Estimates for ideal, clean interfaces

an YMg(110)/Ta6S(10-1) stack was studied in ML-estimated r2SCAN+rVV10, where its interface separation energy equals 2.73 J m-2.
Within ML-estimated r2SCAN+rVV10, a PdCu3(100)/RuS2(100) stack (remark: this method failed a lab check: work of separation) is found to have an interface separation energy of 2.04 J m-2.
a NbAs(001)/A15 W(100) stack was studied in ML-estimated r2SCAN+rVV10, where its interface separation energy equals 5.89 J m-2.
Within ML-estimated r2SCAN+rVV10, a SrTl(111)/Pt2Si(112) stack is found to have an interface separation energy of 2.27 J m-2.
Within ML-estimated r2SCAN+rVV10, a Th(111)/VB2(10-11) stack is found to have an interface separation energy of 3.21 J m-2.
Within ML-estimated r2SCAN+rVV10, a TiB(001)/Li2Se(110) stack (remark: this method failed a lab check: work of separation) is found to have an interface separation energy of 1.28 J m-2.
a ZnO(11-20)/NiWO4(120) stack was studied in ML-estimated r2SCAN+rVV10, where its interface separation energy equals 1.43 J m-2.
Within ML-estimated r2SCAN+rVV10, a NiO(100)/SrSnO3(010) stack is found to have an interface separation energy of 2.39 J m-2.
a Pt(111)/GaF3(10-14) stack was studied in ML-estimated r2SCAN+rVV10 (remark: this method failed a lab check: work of separation), where its interface separation energy equals 0.61 J m-2.
an YPt2(110)/PbTe(100) stack was studied in ML-estimated r2SCAN+rVV10 (remark: this method failed a lab check: work of separation), where its interface separation energy equals 1.41 J m-2.
Within ML-estimated r2SCAN+rVV10, Imma BaAg2(112) on I4/mmm MoSi2(101) is found to have an interface separation energy of 2.16 J m-2.
Within ML-estimated r2SCAN+rVV10, a FeRh(111)/Mo(100) stack is found to have an interface separation energy of 5.02 J m-2.
Within ML-estimated r2SCAN+rVV10, a Cu2SnTe3(010)/polar orthorhombic ZrO2(100) stack (remark: this method failed a lab check: work of separation) is found to have an interface separation energy of 0.31 J m-2.
a SmRh(110)/NaCl(100) stack was studied in ML-estimated r2SCAN+rVV10 (remark: this method failed a lab check: work of separation), where its interface separation energy equals 0.53 J m-2.
Within ML-estimated r2SCAN+rVV10, Im-3m V(100) on P-3m1 CaZn2P2(10-11) (remark: this method failed a lab check: work of separation) is found to have an interface separation energy of 2.63 J m-2.
Within ML-estimated r2SCAN+rVV10, a rock-salt NbN(100)/Ir(110) stack is found to have an interface separation energy of 3.89 J m-2.
Within ML-estimated r2SCAN+rVV10, a Ta(111)/HfTe5(010) stack is found to have an interface separation energy of 2.14 J m-2.
an YGa2(0001)/SbI3(0001) stack was studied in ML-estimated r2SCAN+rVV10 (remark: this method failed a lab check: work of separation), where its interface separation energy equals 2.24 J m-2.
a Po(100)/Co2MnSn(100) stack was studied in ML-estimated r2SCAN+rVV10, where its interface separation energy equals 2.25 J m-2.
an AuZn(100)/LiI(100) stack was studied in ML-estimated r2SCAN+rVV10 (remark: this method failed a lab check: work of separation), where its interface separation energy equals 0.45 J m-2.
Fd-3m YRh2(110) on Fm-3m NaBr(110) was studied in ML-estimated r2SCAN+rVV10 (remark: this method failed a lab check: work of separation), where its interface separation energy equals 0.75 J m-2.
Within ML-estimated r2SCAN+rVV10, an InSb(111)A/BaAgP(0001) stack is found to have an interface separation energy of 0.86 J m-2.
Im-3m Nb(110) on C2/m NbAs2(001) was studied in ML-estimated r2SCAN+rVV10, where its interface separation energy equals 3.99 J m-2.
a NiB(110)/cubic CuI(100) stack was studied in ML-estimated r2SCAN+rVV10 (remark: this method failed a lab check: work of separation), where its interface separation energy equals 1.08 J m-2.
Fm-3m Fe3Al(100) on Pnma SrNbO3(101) was studied in ML-estimated r2SCAN+rVV10, where its interface separation energy equals 3.92 J m-2.
Within ML-estimated r2SCAN+rVV10, Pnnm CrB4(101) on Fm-3m ZrC(100) is found to have an interface separation energy of 3.18 J m-2.
a Ti3SiC2(0001)/Pt3Ge(211) stack was studied in ML-estimated r2SCAN+rVV10, where its interface separation energy equals 5.18 J m-2.
a BiOCl(001)/CsH(100) stack was studied in ML-estimated r2SCAN+rVV10, where its interface separation energy equals 0.26 J m-2.
Within ML-estimated r2SCAN+rVV10, Fd-3m La2Zr2O7(110) on Pnma GdAlO3(100) is found to have an interface separation energy of 1.23 J m-2.
Within ML-estimated r2SCAN+rVV10, a MgAl2C2(10-11)/NaF(100) stack is found to have an interface separation energy of 1.04 J m-2.
Within ML-estimated r2SCAN+rVV10, the Y(0001)/CaMoO4(112) interface (remark: this method failed a lab check: a work of adhesion's change between two substrates) is found to have a work of interfacial separation per unit area of 2.96 J m-2.
Within ML-estimated r2SCAN+rVV10, a LaS(100)/AgAlS2(101) stack (remark: this method failed a lab check: work of separation) is found to have an interface separation energy of 1.13 J m-2.